These calculated values have been blurred a little, so none is exact

baddeleyite-type HfO$_2$, Nb$_\text{Hf}$-Sc$_\text{Hf}$ pair / approximate HSE06 / E$_b$ ((Nb$_\text{Hf}$-Sc$_\text{Hf}$)′ from Nb$_\text{Hf}^{×}$ + Sc$_\text{Hf}$′, isolated defects minus complex) -0.02 eV
α-quartz SiO2 (space group P3221), C on Si's site next to C on Si's site / approximate HSE06 (remark: the host may rearrange around C_Si–C_Si(-2); some electrons of C_Si–C_Si(-2) may be the host's own; some electrons of C_Si(-2) may be the host's own; the host may rearrange around C_Si(-2)) / E$_b$ ((C$_\text{Si}$-C$_\text{Si}$)′′ from C$_\text{Si}$′′ + C$_\text{Si}^{×}$, isolated defects minus complex) 1.14 eV
zinc-blende GaP (space group F$\bar{4}$3m), O$_\text{P}$-V$_\text{Ga}$ pair / approximate HSE06 / (-/2-) thermodynamic transition level above the valence band edge 1.24 eV
4H-SiC (space group P6$_3$mc), Cl$_\text{C}$ center / approximate HSE06 / (0/-) thermodynamic transition level above the valence band edge 2.72 eV
2H-AlN, V$_\text{Al}$-H$_\text{i}$ pair / approximate HSE06 (remark: v_Al can rearrange into a lower defect) / E$_b$ ((V$_\text{Al}$-H$_\text{i}$)$^{•}$ from V$_\text{Al}^{×}$ + H$_\text{i}^{•}$, isolated defects minus complex) 2.32 eV
beta-Si$_3$N$_4$, P$_\text{Si}$-Ti$_\text{Si}$ pair / approximate HSE06 / E$_b$ (E$_F$ = E$_v$ + E$_g$/2, isolated defects minus complex) 0.39 eV
sapphire (Al$_2$O$_3$), C$_\text{O}$-Ca$_\text{Al}$ pair / approximate HSE06 / E$_b$ (neutral pair from neutral constituents, isolated defects minus complex) 2.53 eV
monoclinic ZrO$_2$, Ga hopping between interstitial positions, charge state +3 / approximate HSE06 / migration energy barrier E$_m$ parallel to the (1 0 0) plane 2.02 eV